# Neural-network predictions for materials that may not exist

[ML-r2SCAN meta-GGA] (20-1) NbCu2O4 surface (C2/c, #15), from the bulk band edges: IP = 5.5 eV
[ML-r2SCAN meta-GGA] SiO2 (Pnma), (010) surface, from the bulk band edges: IP = 9.8 eV
[ML-r2SCAN meta-GGA] (11-21) TlPb6BiNiSi6O21 surface (P-6m2, #187), from the bulk band edges: IP = 5.9 eV
[ML-HSE06 hybrid DFT] Ba7Ge4S15 (I41/a), (101) surface, from the bulk band edges: IP = 5.6 eV
[ML-r2SCAN meta-GGA] (100) V2S5 surface (C2/c, #15), from the bulk band edges: IP = 5.6 eV
[ML-r2SCAN+U] (10-1) Ba2CoSbO6 surface (P2_1/c, #14), from the bulk band edges: IP = 5.7 eV
[ML-HSE06 hybrid DFT] MgV2O6 (Pnma), (100) surface, from the bulk band edges: IP = 10.2 eV
[ML-r2SCAN meta-GGA] (10-11) ScCuO2 surface (P6_3/mmc, #194), from the bulk band edges: IP = 3.5 eV
[ML-HSE06 hybrid DFT] (20-21) Ca2CoZn2As3 surface (P6_3/mmc, #194), from the bulk band edges: IP = 3.9 eV
[ML-r2SCAN meta-GGA] Hf2Sn2Ge4PtF24 (C2/m), (010) surface, from the bulk band edges: IP = 6.9 eV
[ML-r2SCAN+rVV10] (10-1) KRbH4N2 surface (P2_1/m, #11), from the bulk band edges: IP = 3.1 eV
[ML-HSE06 hybrid DFT] (11-1) C22H16CuN10O6 surface (P-1, #2), from the bulk band edges: IP = 6.9 eV
[ML-r2SCAN meta-GGA] (10-1) Sr2Cu(OH)6 surface (P2_1/c, #14), from the bulk band edges: IP = 4.4 eV
[ML-r2SCAN meta-GGA] (11-20) ordered Mg0.5Hg0.5Te surface (P3m1, #156), from the bulk band edges: IP = 5.4 eV
[ML-r2SCAN+rVV10] (010) ZnGaSnSb3 surface (Cm, #8), from the bulk band edges: IP = 4.5 eV
[ML-r2SCAN+rVV10] (10-1) Mg2RuO2F4 surface (C2/m, #12), from the bulk band edges: IP = 6.2 eV